Q: What does ML-r2SCAN with HSE06 band edges give for Tl vacancy in Tl2BiP2S7 (C2/c) (remark: further charges may be stable)?
A: The transition level above valence band (0/-1) is 0.45 eV.

Q: What does an ML model of a dielectric-dependent hybrid+SOC give for β-Al1.25In0.25Ga0.5O3/β-In0.25Ga1.75O3 on β-AlIn0.25Ga0.75O3(010) (remark: this method failed a lab check)?
A: The electron barrier from the first layer into the second is -0.99 eV.

Task: estimate the ML model of a dielectric-dependent hybrid+SOC result for the AgNbO$_3$–AgNbO$_3$ heterointerface on a (001) Ba$_{0.5}$Ca$_{0.5}$HfO$_3$ substrate (remark: this method failed a lab check).
Answer: electron barrier from the first layer into the second 0.02 eV

Task: estimate the ML-r2SCAN+rVV10 result for Cs$_4$AgBiTe (R3m).
Answer: hole mass 2.29 m_e